Surrogate-model predictions

1. Pm-3m RuAl(111) on Fm-3m Au(111): ML-r²SCAN+rVV10 work of separation 3.31 J/m²
2. AlInP₂(100) (P-4m2) [zincblende (110)] on top of CuAlS₂(101) (I-42d): ML-r²SCAN+rVV10 work of separation 1.11 J/m²
3. Nb₃Sn(111) (Pm-3n) on top of Rh(100) (Fm-3m): ML-r²SCAN+rVV10 work of separation 5 J/m²
4. CoPt(101) (P4/mmm) on top of Ti(0001) (P6₃/mmc): ML-r²SCAN+rVV10 work of separation 5.46 J/m²
5. Mo(110) on InTaO₄(010): ML-r²SCAN+rVV10 (remark: this method failed a lab check: a work of adhesion's change between two substrates) work of separation 2.37 J/m²
6. PtSn(10-11) (P6₃/mmc) on top of MoP(10-11) (P-6m2): ML-r²SCAN+rVV10 work of separation 2.72 J/m²
7. PaN(111) (Fm-3m) on top of SiTe₂(0001) (P-3m1): ML-r²SCAN+rVV10 work of separation 2.52 J/m²
8. Fm-3m Th(100) on Pm-3m MgAu(110): ML-r²SCAN+rVV10 work of separation 2.17 J/m²
9. NbTe₄(110) (P4/mcc) on top of Ba₃As₂O₈(01-15) (R-3m): ML-r²SCAN+rVV10 (remark: this method failed a lab check: work of separation) work of separation 0.33 J/m²
10. ScSb(100) (Fm-3m) on top of PbTiO₃(210) (P4mm): ML-r²SCAN+rVV10 (remark: this method failed a lab check: work of separation) work of separation 1.56 J/m²
11. HoS(100) (Fm-3m) on top of BiInO₃(100) (Pna2₁): ML-r²SCAN+rVV10 (remark: this method failed a lab check: work of separation) work of separation 2.02 J/m²
12. Mo₃B₂(201) (P4/mbm) on top of SmRh(110) (Pm-3m): ML-r²SCAN+rVV10 work of separation 3.57 J/m²
13. Pt₂Si(100) (I4/mmm) on top of Ti₂O(0001) (P-3m1): ML-r²SCAN+rVV10 work of separation 4.79 J/m²
14. Nb₄AlC₃(0001) (P6₃/mmc) on top of Zr₃Te(100) (I-4): ML-r²SCAN+rVV10 work of separation 3.06 J/m²
15. P-4m2 InGaAs2(100) [zincblende (110)] on P63/mmc AgCoO2(10-10): ML-r²SCAN+rVV10 work of separation 0.95 J/m²
16. C2/m Ga2O3(100) on R-3m RbDyS2(10-14): ML-r²SCAN+rVV10 work of separation 0.66 J/m²
17. MoSi₂(001) (I4/mmm) on top of Ag₂BaSnS₄(001) (I222): ML-r²SCAN+rVV10 (remark: this method failed a lab check: work of separation) work of separation 1.16 J/m²
18. CuSe₂(010) (Pnnm) on top of Si(100) (Fd-3m): ML-r²SCAN+rVV10 (remark: this method failed a lab check: work of separation) work of separation 2.63 J/m²
19. CdSe(100) (F-43m) on top of SrZrO₃(100) (Pm-3m): ML-r²SCAN+rVV10 work of separation 1.04 J/m²
20. Pd₄S(100) (P-42₁c) on top of Fe₃Al(110) (Fm-3m): ML-r²SCAN+rVV10 work of separation 4.06 J/m²
21. Zr₃O(10-11) (R-3c) on top of Fe(110) (Im-3m): ML-r²SCAN+rVV10 work of separation 3.37 J/m²
22. NbP(001) (I4₁md) on top of NiSi₂(111) (Fm-3m): ML-r²SCAN+rVV10 work of separation 4.06 J/m²
23. Ta₂GaC(0001) (P6₃/mmc) on top of CuAu₃(111) (Pm-3m): ML-r²SCAN+rVV10 work of separation 4.08 J/m²
24. LiZn(110) (Fd-3m) on top of RbN₃(001) (I4/mcm): ML-r²SCAN+rVV10 (remark: this method failed a lab check: work of separation) work of separation 0.69 J/m²
25. GaAs(100) (F-43m) on top of Sr₂TiO₄(001) (I4/mmm): ML-r²SCAN+rVV10 work of separation 1.17 J/m²
26. P-3m1 Ni2In3(0001) on Pm-3m SrTl(111): ML-r²SCAN+rVV10 work of separation 1.8 J/m²
27. AgMg(110) on Ta₂O₅(111): ML-r²SCAN+rVV10 (remark: this method failed a lab check: a work of adhesion's change between two substrates) work of separation 1.14 J/m²
28. R-3c PrAlO3(0001) on Pnma BaI2(001): ML-r²SCAN+rVV10 work of separation 0.8 J/m²
29. Zn(0001) on La2SiO5(100) (X1 oxyorthosilicate structure): ML-r²SCAN+rVV10 (remark: this method failed a lab check: a work of adhesion's change between two substrates) work of separation 0.77 J/m²
30. InF₃(01-12) (R-3c) on top of Nb₂O₅(100) (C2/c): ML-r²SCAN+rVV10 work of separation 1.21 J/m²
31. Mo(110) on WC-terminated W₂C(110): ML-r²SCAN+rVV10 (remark: this method has passed no lab check, and failed one on pairs that react) work of separation 5.2 J/m²
32. WC(10-10) (P-6m2) on top of HoTe(100) (Fm-3m): ML-r²SCAN+rVV10 work of separation 2.08 J/m²